| formula | functional | remark | result |
|---|---|---|---|
| GaAs₁₋ₓSbₓ (x = 0.6875)/Zn₀.₈₇₅Mg₀.₁₂₅S₀.₃₁₂₅Te₀.₆₈₇₅ on InP(001) | ML-HSE06 with spin–orbit coupling | this method failed a lab check | electron barrier from GaAs₀.₃₁₂₅Sb₀.₆₈₇₅ into Zn₀.₈₇₅Mg₀.₁₂₅S₀.₃₁₂₅Te₀.₆₈₇₅ 0.32 eV |
| AlAs/ZnS₁₋ₓTeₓ (x = 0.1875) on GaAs(110) | ML-HSE06 with spin–orbit coupling | this method failed a lab check | electron barrier from AlAs into ZnS₀.₈₁₂₅Te₀.₁₈₇₅ -0.22 eV |
| AlSb/Zn₀.₅₆₂₅Mg₀.₄₃₇₅Se₀.₁₂₅Te₀.₈₇₅ on Si₀.₅Ge₀.₅(001) | ML-HSE06 with spin–orbit coupling | this method failed a lab check | electron barrier from AlSb into Zn₀.₅₆₂₅Mg₀.₄₃₇₅Se₀.₁₂₅Te₀.₈₇₅ 0.27 eV |
| In0.5625Al0.4375As/In0.4375Al0.5625Sb on InAs(001) | ML-HSE06 with spin–orbit coupling | this method failed a lab check | electron barrier from In₀.₅₆₂₅Al₀.₄₃₇₅As into In₀.₄₃₇₅Al₀.₅₆₂₅Sb 0.80 eV |
| Si0.0625Ge0.9375/Si on Si0.03Ge0.97(001) | ML-HSE06 with spin–orbit coupling | this method failed a lab check | electron barrier from Si₀.₀₆₂₅Ge₀.₉₃₇₅ into Si -0.78 eV |
| In0.5625Ga0.4375As/In0.1875Al0.125Ga0.6875As on In0.125Al0.875As(001) | ML-HSE06 with spin–orbit coupling | this method failed a lab check | electron barrier from In₀.₅₆₂₅Ga₀.₄₃₇₅As into In₀.₁₈₇₅Al₀.₁₂₅Ga₀.₆₈₇₅As 0.32 eV |
| AlₓGa₁₋ₓAs (x = 0.25)/In₀.₃₇₅Ga₀.₆₂₅As₀.₁₂₅P₀.₈₇₅ on Si(001) | ML-HSE06 with spin–orbit coupling | this method failed a lab check | electron barrier from Al₀.₂₅Ga₀.₇₅As into In₀.₃₇₅Ga₀.₆₂₅As₀.₁₂₅P₀.₈₇₅ -0.04 eV |
| In0.8125Al0.1875As0.1875P0.8125/In0.875Al0.125As0.1875P0.8125 on InP0.9375Sb0.0625(001) | ML-HSE06 with spin–orbit coupling | this method failed a lab check | electron barrier from In₀.₈₁₂₅Al₀.₁₈₇₅As₀.₁₈₇₅P₀.₈₁₂₅ into In₀.₈₇₅Al₀.₁₂₅As₀.₁₈₇₅P₀.₈₁₂₅ -0.08 eV |
| In₀.₁₈₇₅Al₀.₁₂₅Ga₀.₆₈₇₅As₀.₆₈₇₅P₀.₃₁₂₅/InₓGa₁₋ₓP (x = 0.6875) on In₀.₈₇₅Al₀.₁₂₅P(001) | ML-HSE06 with spin–orbit coupling | this method failed a lab check | electron barrier from In₀.₁₈₇₅Al₀.₁₂₅Ga₀.₆₈₇₅As₀.₆₈₇₅P₀.₃₁₂₅ into In₀.₆₈₇₅Ga₀.₃₁₂₅P -0.02 eV |
| MgS/AlₓGa₁₋ₓAs (x = 0.5) on GaAs(001) | ML-HSE06 with spin–orbit coupling | this method failed a lab check | electron barrier from MgS into Al₀.₅Ga₀.₅As -0.04 eV |
| InAs0.8125P0.1875/In0.4375Ga0.5625Sb on InAs(001) | ML-HSE06 with spin–orbit coupling | this method failed a lab check | electron barrier from InAs₀.₈₁₂₅P₀.₁₈₇₅ into In₀.₄₃₇₅Ga₀.₅₆₂₅Sb 0.71 eV |
| ZnₓCd₁₋ₓS (x = 0.5625)/AlₓGa₁₋ₓAs (x = 0.5625) on GaAs(001) | ML-HSE06 with spin–orbit coupling | this method failed a lab check | electron barrier from Zn₀.₅₆₂₅Cd₀.₄₃₇₅S into Al₀.₅₆₂₅Ga₀.₄₃₇₅As 0.65 eV |